Estimates, from a fitted model

Columns: ML-estimated band gap [eV]; ML-estimated temperature of fusion [K]; ML-estimated Debye temperature θ_D [K]
CaZn2(SO4)3: 6.50, 1045, 440
K3Lu0.6Sb0.4P2S8: 2.67, 965, 210
YS2: 2.16, 1764, 350
Cs3Bi1.8Sb0.2Br9: 2.56, 960, 120
Ca0.8Cu0.2NiPd3O8: 1.13, 1426, 400
Mg2SiSe4: 3.02, 1329, 280
Ba10GeTe3O21: 3.74, 1844, 320
Dy6Zn(SiS7)2: 2.72, 1582, 300
BaNi3Ti4O12: 2.33, 1880, 550
Sr3SbLaO2.3S0.7: 1.68, 1980, 280
LiAg3TiTe4: 1.36, 969, 150
Tl2SiS3: 2.38, 814, 150
Li2Sn0.95Mn0.05TeO6 (Pnn2): 3.26, 1418, 510
Cu0.65Ga0.492Lu0.123Ge0.375S2: 2.33, 1244, 310
Cs2Zn3Te4: 2.71, 1161, 150
Tm2Te2Se: 1.22, 1757, 200